Output of a DFT surrogate for materials that may not exist (not simulated directly)

SrNb$_2$Sb$_2$O$_9$ (#139) by ML-r2SCAN, without spin-orbit coupling, over all directions => electron band mass 0.6 mₑ
Tl$_2$ZrTe$_2$S (#7) by ML-r2SCAN+rVV10 => electron band mass 0.7 mₑ
Rb$_3$NbS$_4$ (#194) by ML-r2SCAN+rVV10 => electron band mass 2.1 mₑ
La$_3$Bi$_5$O$_8$I$_8$ (#35) by ML-r2SCAN+rVV10 => electron band mass 0.5 mₑ
Rb6TaCu3P2S12 (P21) by ML-r2SCAN+rVV10 => electron band mass 2.7 mₑ
C$_4$H$_{16}$Cl$_4$CuN$_6$ (#15) by ML-r2SCAN+rVV10 => electron band mass 19 mₑ
In$_2$BAs$_3$O$_{12}$ (#176) by ML-DFT-r2SCAN => electron band mass 0.4 mₑ
Cs$_2$BiCl$_5$ (#14) by ML-r2SCAN+rVV10 => electron band mass 1.7 mₑ